Estimated by a model fitted to DFT

At the estimated r2SCAN+rVV10 level, a film of tetragonal Nb3B2(100) on monoclinic Y2SiO5(10-1) (remark: this method failed a lab check: work of separation) shows an ideal work of separation (W_sep) of 1.9 J/m2.

According to estimated r2SCAN+rVV10, a film of hexagonal Tm(0001) on rhombohedral NaRhO2(10-14) (remark: this method failed a lab check: work of separation) has an ideal work of separation (W_sep) of 3.8 J/m2.

At the estimated r2SCAN+rVV10 level, I-43d Cu15Si4(110) on Im-3m K(110) shows an ideal work of separation (W_sep) of 1.2 J/m2.

At the estimated r2SCAN+rVV10 level, a film of 1T-PtTe2(0001) on tetragonal BaNb7O9(001) shows an ideal work of separation (W_sep) of 0.8 J/m2.

According to estimated r2SCAN+rVV10, a film of tetragonal ZrH2(101) on tetragonal Co2B(101) has an ideal work of separation (W_sep) of 3.1 J/m2.

At the estimated r2SCAN+rVV10 level, Pmmn Ag3Sn(100) on Cmcm CaSO4(100) (remark: this method failed a lab check: work of separation) shows an ideal work of separation (W_sep) of 0.4 J/m2.

According to estimated r2SCAN+rVV10, a film of tetragonal GeO2(100) on chalcopyrite MgGeAs2(110) has an ideal work of separation (W_sep) of 0.7 J/m2.

At the estimated r2SCAN+rVV10 level, a film of orthorhombic Mo2C(010) on cubic YH2(110) shows an ideal work of separation (W_sep) of 2.9 J/m2.

At the estimated r2SCAN+rVV10 level, a film of 3R-CuCrO2(1-102) on monoclinic Li3TaO4(001) shows an ideal work of separation (W_sep) of 1.7 J/m2.

At the estimated r2SCAN+rVV10 level, a film of orthorhombic SrZnO2(100) on rhombohedral CdCl2(0001) shows an ideal work of separation (W_sep) of 0.2 J/m2.

According to estimated r2SCAN+rVV10, a film of rhombohedral Al4C3(0001) on rhombohedral InSe(0001) has an ideal work of separation (W_sep) of 0.3 J/m2.

At the estimated r2SCAN+rVV10 level, a film of orthorhombic ZnSiN2(100) on tetragonal RbN3(100) shows an ideal work of separation (W_sep) of 0.8 J/m2.